Neural-network predictions for known or invented materials.

Crystal	Method	Remark	V_th shift [V]
a-SiO2/a-HfO2 heterostructure with a ternary oxide interlayer of 75 cation% Y and 25 cation% Ce	ML-r2SCAN	a learned potential made the glass; this method failed a lab check; the HfO2 is largely crystalline	-0.442